ML-r2SCAN+rVV10 with HSE06 band edges predicts that a film of Ti(0001) on B₂O₃(011̄1) (trigonal boria structure) has a ΦBn of 3.19 eV.
ML-HSEsol predicts that CdBi₂Se [R3m, No. 160] has a predicted energy gap of 0.00 eV.
ML-QSGW gives HgSbGe [I2₁2₁2₁, No. 24] a predicted energy gap of 0.19 eV.
ML-HSE predicts that Fe incorporated on the Zr sublattice (Fe_Zr) in MgZrN₂ [Pccn, No. 56] (remark: further charges may be stable) has an acceptor level (0/−) above Ev of 0.41 eV.
ML-r2SCAN+rVV10 gives the (0001) surface plane of potassium graphite (KC₈) [P6/mmm, No. 191] a γ_surf of 0.23 J/m^2.
ML-r2SCAN+U gives CoRuF6 [P1] a shear modulus G of 26.2 GPa.
ML-r2SCAN+rVV10 gives the (0001) surface plane of WN₂H₂ [P6₃/mmc, No. 194] a γ_surf of 0.19 J/m^2.
an ML model of a dielectric-dependent hybrid + spin-orbit coupling predicts that a KTa₀.₅Nb₀.₅O₃/Ca₀.₅Pb₀.₅SnO₃ heterostructure, coherently strained to (001)-oriented PbHfO₃ (remark: this method failed a lab check) has a valence band offset (KTa₀.₅Nb₀.₅O₃ relative to Ca₀.₅Pb₀.₅SnO₃) of -0.30 eV.